Properties predicted by machine learning for possibly hypothetical materials (not calculations)

We ran ML-r2SCAN+rVV10 on Br6 In1 K1 Na1 Tl1 in P-1 and found that its E_f is -1.33 eV per atom. We ran ML-r2SCAN meta-GGA on InP3 in contact with BAs (001) and found that its interfacial energy is 0.76 J m⁻². When Ca1 O9 Ru4 in P4/n is calculated with ML-r2SCAN+U, the CBM effective mass is 3.3 m0. When SbMoRh6 in Cmcm is calculated with ML-r2SCAN meta-GGA, the unscreened plasma frequency is 3.79 eV.